| Crystal | Space group | System | Method | Remark | E_f(q = -1, E_F = E_VBM) [eV] |
|---|---|---|---|---|---|
| ordered Ga0.875Al0.125As | F-43m | As_i, under the most favorable growth conditions for the defect | ML-r2SCAN with HSE06 band edges | further charges may be stable | 4.61 |